Crystal & Space group & Theory & Remark & Result \\
\hline
amorphous Se46La39Sr15 oxynitride with 29% N & - & ML-r2SCAN meta-GGA & a learned potential made the glass & predicted bandgap energy with band tails included 2.57 eV \\
TbGeSe$_{3}$ & R$\bar{3}$, No. 148 & ML-HSE06+D3 & 4f levels left out & predicted band-gap energy 1.95 eV \\